Output of a DFT surrogate for known or invented materials (not simulated directly).

With ML-r2SCAN+rVV10, we obtain for C$_{4}$H$_{2}$Cl$_{2}$N$_{4}$O$_{2}$ (space group No. 15) a formation enthalpy of -0.08 eV/atom.

With ML-r2SCAN+rVV10, we obtain for Pb$_{3}$BiF$_{9}$ (space group No. 129) a formation enthalpy of -2.59 eV/atom.

With ML-r²SCAN, we obtain for Ni$_{3}$RuSb$_{3}$ (space group No. 9) a formation enthalpy of -0.16 eV/atom.

Calculations on CaSc$_{2}$SiO$_{6}$ (space group No. 5) with ML-r²SCAN yield a formation enthalpy of -3.50 eV/atom.